Estimates for ideal, clean interfaces

surrogate r2SCAN+rVV10 gives tetragonal ZrSiO4(100) covered by hexagonal CdBr2(0001) [4H polytype] a work of separation of 0.24 J/m².